Surrogate-model predictions

| formula | functional | remark | result |
|---|---|---|---|
| Ti2O3 (0001) on Li3Sb (111) | surrogate r2SCAN+rVV10 | this method failed a lab check: work of separation | work of interfacial separation 0.81 J/m² |
| TiAl-terminated Ti3AlN (001)–Rh (111) interface | surrogate r2SCAN+rVV10 | this method has passed no lab check, and failed one on pairs that react | work of separation (WoS) 4.84 J/m² |
| LaZn5 (0001) on TiAl3 (101) | surrogate r2SCAN+rVV10 | - | work of interfacial separation 3 J/m² |
| Mo-terminated MoB2 (0001)–Re (0001) interface | surrogate r2SCAN+rVV10 | this method has passed no lab check, and failed one on pairs that react | work of separation (WoS) 5.22 J/m² |
| TbHg (100) on NiB (010) | surrogate r2SCAN+rVV10 | - | work of interfacial separation 3.16 J/m² |
| PtCoO2 (01-12) on NaNO3 (0001) | surrogate r2SCAN+rVV10 | this method failed a lab check: work of separation | work of interfacial separation 0.58 J/m² |
| Zr2Ni (101) on SrAgP (10-10) | surrogate r2SCAN+rVV10 | this method failed a lab check: work of separation | work of interfacial separation 1.91 J/m² |
| BaZrN2 (001) on tetragonal BaTiO3 (100) | surrogate r2SCAN+rVV10 | - | work of interfacial separation 2.94 J/m² |
| BaNiO3 (10-10) on ZnF2 (101) | surrogate r2SCAN+rVV10 | - | work of interfacial separation 0.72 J/m² |
| SnF3 (110) on SiC (110) (F-43m) | surrogate r2SCAN+rVV10 | - | work of interfacial separation 2.84 J/m² |
| Ni3S2 (21-31) on hexagonal BN (0001) | surrogate r2SCAN+rVV10 | this method failed a lab check: work of separation | work of interfacial separation 0.29 J/m² |
| Ni3B (001) on Pd3Te2 (110) | surrogate r2SCAN+rVV10 | - | work of interfacial separation 2.88 J/m² |
| ZnO (0001)A on CuScO2 (10-10) | surrogate r2SCAN+rVV10 | - | work of interfacial separation 1.69 J/m² |
| Ti2InN (0001) on Sc5Ge3 (0001) | surrogate r2SCAN+rVV10 | - | work of interfacial separation 3.61 J/m² |
| Fm-3m LaS(100) on R-3m NiCl2(0001) | surrogate r2SCAN+rVV10 | this method failed a lab check: work of separation | work of interfacial separation 0.48 J/m² |
| BaI2 (100) on BeSe (100) | surrogate r2SCAN+rVV10 | - | work of interfacial separation 0.69 J/m² |
| HfGe2 (021) on VP (10-10) | surrogate r2SCAN+rVV10 | - | work of interfacial separation 1.85 J/m² |
| LaH2 (111) on ScS (100) | surrogate r2SCAN+rVV10 | - | work of interfacial separation 0.87 J/m² |
| TiB (210)–RuAl (110) interface | surrogate r2SCAN+rVV10 | this method has passed no lab check, and failed one on pairs that react | work of separation (WoS) 4.55 J/m² |
| Pt2Si (101) on KO (111) | surrogate r2SCAN+rVV10 | this method failed a lab check: work of separation | work of interfacial separation 0.66 J/m² |
| P63/mmc Ti2AlN(0001) on I41/a SrMoO4(112) | surrogate r2SCAN+rVV10 | this method failed a lab check: work of separation | work of interfacial separation 2.93 J/m² |
| CoSi2 (110) on RbSmSe2 (10-14) | surrogate r2SCAN+rVV10 | this method failed a lab check: work of separation | work of interfacial separation 0.87 J/m² |
| VIr3 (100) on Ag (100) | surrogate r2SCAN+rVV10 | - | work of interfacial separation 3.61 J/m² |
| Th (111) on rhombohedral CuAlO2 (01-12) | surrogate r2SCAN+rVV10 | this method failed a lab check: work of separation | work of interfacial separation 1.85 J/m² |
| KCl (001)–Li (110) interface | surrogate r2SCAN+rVV10 | this method failed a lab check: a work of adhesion's change between two substrates | work of separation (WoS) 0.27 J/m² |
| corundum-type In2O3 (11−20)–Ni (001) interface | surrogate r2SCAN+rVV10 | this method failed a lab check: a work of adhesion's change between two substrates | work of separation (WoS) 2.09 J/m² |
| Fe(110) on KCl(001) (rock salt structure) | surrogate r2SCAN+rVV10 | this method failed a lab check: a work of adhesion's change between two substrates | work of separation (WoS) 0.44 J/m² |
| ScAl3 (110) on Na2HgO2 (110) | surrogate r2SCAN+rVV10 | this method failed a lab check: work of separation | work of interfacial separation 2.52 J/m² |
| MgPd (110) on BP (100) | surrogate r2SCAN+rVV10 | this method failed a lab check: work of separation | work of interfacial separation 2.59 J/m² |
| ZnAl2Te4 (100) on BaZnO2 (01-12) | surrogate r2SCAN+rVV10 | - | work of interfacial separation 0.46 J/m² |
| Pbam Bi2Al4O9(100) on Fm-3m K2SiF6(110) | surrogate r2SCAN+rVV10 | - | work of interfacial separation 0.4 J/m² |
| TiAl-terminated Ti3AlN (001)–Hf (0001) interface | surrogate r2SCAN+rVV10 | this method has passed no lab check, and failed one on pairs that react | work of separation (WoS) 3.55 J/m² |